Approximate values from a learned model for real and hypothetical materials.

[ML-r²SCAN] CsNiCuAs2 (P4/nmm): volume = 23 Å3/atom
[ML-r2SCAN+U] CoSc₃(PO₄)₄ (P1): volume = 12 Å3/atom
[ML-r²SCAN] Th5Ge3Au2 (Cmmm): volume = 26 Å3/atom
[ML-r2SCAN+U] Ca₄Si₂O₉ (Ibam): volume = 13 Å3/atom
[ML-r²SCAN] Cs₂ThF₆ (P-62m): volume = 19 Å3/atom
[ML-r2SCAN+rVV10] Zr₂MnNb₃Hg₃Se₁₅ (C2/m): volume = 25 Å3/atom
[ML-rev-vdW-DF2] Ca2Hf3S8 (C2/m): volume = 24 Å3/atom
[ML-r2SCAN+rVV10] Na₃LaY₂Se₆ (C2/m): volume = 26 Å3/atom
[ML-r2SCAN+rVV10] CuZrS₂ (R3m): volume = 18 Å3/atom
[ML-HSE06+D3] NaTaGeO₅ (C2/c): volume = 13 Å3/atom
[ML-r²SCAN] Pt₃Si₂ (Cmme): volume = 15 Å3/atom
[ML-r2SCAN+rVV10] Rb2U2ThS6 (C2/m): volume = 31 Å3/atom